Task: estimate the ML-r2SCAN+rVV10 result for KGa2Se2Br2Cl5 (space group Pm).
Answer: hole mass 5 m_e